Machine-learning estimates, not calculations

Task: estimate the ML-estimated r2SCAN+rVV10 result for cubic YIr2 (110) covered by cubic Nb (110).
Answer: work of separation 4.75 J/m²

Task: estimate the ML-estimated r2SCAN+rVV10 result for tetragonal Cu2CdSnTe4 (001) covered by hexagonal NbN (10-10) (remark: this method failed a lab check: work of separation).
Answer: work of separation 0.63 J/m²

Task: estimate the ML-estimated r2SCAN+rVV10 result for C2/m BiSe2(100) on R3m GeTe(11-20).
Answer: work of separation 0.86 J/m²

Q: What does ML-estimated r2SCAN+rVV10 give for hexagonal BaAgP (0001) covered by trigonal BaMg2P2 (0001)?
A: The work of separation is 1.25 J/m².

Task: estimate the ML-estimated r2SCAN+rVV10 result for tetragonal MgAs4 (100) covered by tetragonal FePt (001) (remark: this method failed a lab check: work of separation).
Answer: work of separation 3.27 J/m²

Q: What does ML-estimated r2SCAN+rVV10 give for Zr (0001) in contact with Y2Si2O7 (110) (thortveitite type) (remark: this method failed a lab check: a work of adhesion's change between two substrates)?
A: The work of separation is 1.68 J/m².

Q: What does ML-estimated r2SCAN+rVV10 give for P63/mcm Y5Ge3(10-10) on Pnma PtGe(101)?
A: The work of separation is 3.18 J/m².

Task: estimate the ML-estimated r2SCAN+rVV10 result for cubic TbAs (100) covered by cubic NdMg2 (110).
Answer: work of separation 1.74 J/m²

Task: estimate the ML-estimated r2SCAN+rVV10 result for W (110) in contact with MoB2 (01−12) (rhombohedral MoB2 type) (remark: this method has passed no lab check, and failed one on pairs that react).
Answer: work of separation 4.45 J/m²

Task: estimate the ML-estimated r2SCAN+rVV10 result for orthorhombic BaTiO3 (100) covered by hexagonal TaB2 (10-12) (remark: this method failed a lab check: work of separation).
Answer: work of separation 2.3 J/m²

Task: estimate the ML-estimated r2SCAN+rVV10 result for P-3m1 Ag2F(10-10) on C2/c Ta2O5(100) (remark: this method failed a lab check: work of separation).
Answer: work of separation 1.24 J/m²

Task: estimate the ML-estimated r2SCAN+rVV10 result for SiC (110) (F-43m) covered by cubic Cr (110) (remark: this method failed a lab check: work of separation).
Answer: work of separation 4.61 J/m²

Task: estimate the ML-estimated r2SCAN+rVV10 result for orthorhombic PtO2 (110) covered by orthorhombic BeO2H2 (001).
Answer: work of separation 1.35 J/m²

Task: estimate the ML-estimated r2SCAN+rVV10 result for Fd-3m LaPt2(111) on Fm-3m Li2Se(111) (remark: this method failed a lab check: work of separation).
Answer: work of separation 1.08 J/m²

Task: estimate the ML-estimated r2SCAN+rVV10 result for tetragonal InBi (102) covered by tetragonal VNi3 (112).
Answer: work of separation 2.32 J/m²

Q: What does ML-estimated r2SCAN+rVV10 give for tetragonal Bi2OS2 (001) covered by hexagonal Tc (10-10) (remark: this method failed a lab check: work of separation)?
A: The work of separation is 2.21 J/m².

Q: What does ML-estimated r2SCAN+rVV10 give for cubic Al (110) covered by tetragonal TaO2 (100)?
A: The work of separation is 1.64 J/m².

Q: What does ML-estimated r2SCAN+rVV10 give for orthorhombic RuB2 (001) covered by cubic Cu (111)?
A: The work of separation is 3.33 J/m².

Task: estimate the ML-estimated r2SCAN+rVV10 result for tetragonal ZrO2 (001) covered by cubic KZnF3 (100).
Answer: work of separation 1.27 J/m²

Q: What does ML-estimated r2SCAN+rVV10 give for hexagonal CrSb (0001) covered by orthorhombic V6Si5 (011)?
A: The work of separation is 2.75 J/m².

Q: What does ML-estimated r2SCAN+rVV10 give for trigonal SrMg2As2 (0001) covered by hexagonal CdSe (0001)B?
A: The work of separation is 0.93 J/m².

Q: What does ML-estimated r2SCAN+rVV10 give for hexagonal Ti2GaN (0001) covered by tetragonal Hf2Si (101)?
A: The work of separation is 3.94 J/m².

Q: What does ML-estimated r2SCAN+rVV10 give for tetragonal ZnSiAs2 (100) covered by tetragonal SrMoO4 (001)?
A: The work of separation is 0.42 J/m².

Q: What does ML-estimated r2SCAN+rVV10 give for Hf (0001) in contact with MgSiN2 (100) (β-NaFeO2 type) (remark: this method failed its lab check)?
A: The work of separation is 2.73 J/m².

Task: estimate the ML-estimated r2SCAN+rVV10 result for rhombohedral RbSmO2 (0001) covered by hexagonal Ru (0001) (remark: this method failed a lab check: work of separation).
Answer: work of separation 0.49 J/m²

Task: estimate the ML-estimated r2SCAN+rVV10 result for Mg (0001) in contact with B-terminated NbB2 (0001) (aluminium diboride type) (remark: this method has passed no lab check, and failed one on pairs that react).
Answer: work of separation 3.06 J/m²

Task: estimate the ML-estimated r2SCAN+rVV10 result for F-43m SiC(110) on P213 FeSi(110).
Answer: work of separation 4.16 J/m²

Q: What does ML-estimated r2SCAN+rVV10 give for P-421c Pd4S(001) on Fm-3m Rb2PbCl6(111) (remark: this method failed a lab check: work of separation)?
A: The work of separation is 1.44 J/m².

Task: estimate the ML-estimated r2SCAN+rVV10 result for cubic Xe (100) covered by tetragonal MoO2 (001) (remark: this method failed a lab check: work of separation).
Answer: work of separation 0.22 J/m²

Q: What does ML-estimated r2SCAN+rVV10 give for tetragonal BaHfN2 (001) covered by cubic CuAu3 (100) (remark: this method failed a lab check: work of separation)?
A: The work of separation is 1.55 J/m².

Task: estimate the ML-estimated r2SCAN+rVV10 result for trigonal Li2ZrF6 (10-11) covered by hexagonal AlN (10-10).
Answer: work of separation 1.08 J/m²

Q: What does ML-estimated r2SCAN+rVV10 give for Fm-3m Ag(111) on Pm-3m NdZn(100)?
A: The work of separation is 2.1 J/m².